Machine-learning estimates for materials that may not exist.

* C6H7NO3S [Pca21]: ML-HSE06 optical permittivity ε_opt 2.57
* Ca3N2Bi2 [R-3m]: ML-r2SCAN+D4 predicted band gap 0.00 eV
* Cu2Fe3Nb(VO4)6 [P1]: ML-HSE06 predicted band gap 3.01 eV
* Ce2ZrSe5 [Pnma], Se self-interstitial, in the growth that favours it most: ML-r2SCAN+rVV10 with HSE06 band edges (remark: further charges may be stable) midgap formation energy 1.79 eV